Estimates from a network trained on simulations for real and hypothetical materials:

ML-r2SCAN+rVV10 with HSE06 band edges gives Ag(001)/NaF(110) (rock salt type) a Schottky barrier height for electrons of 3.65 eV.
ML-r2SCAN gives AlIn<sub>2</sub>B<sub>3</sub>Te<sub>3</sub>Se<sub>6</sub> [P4bm, tetragonal] an electronic dielectric permittivity ε<sub>el</sub> (r2SCAN meta-GGA) of 7.04.
ML-r2SCAN gives Te<sub>3</sub>Pd<sub>4</sub>Rh [I-42m, tetragonal] an average linear thermal expansion coefficient at room temperature of 12.5 10⁻⁶/K.
ML-r2SCAN predicts that Pb7PtCr8O32 [P1] has a predicted VBM–CBM gap of 1.45 eV.